Surrogate-model predictions

formula	theory	work of separation [J/m^2]
cubic Ni3Si(111)/orthorhombic TiGe2(001) interface	ML-estimated r2SCAN+rVV10	4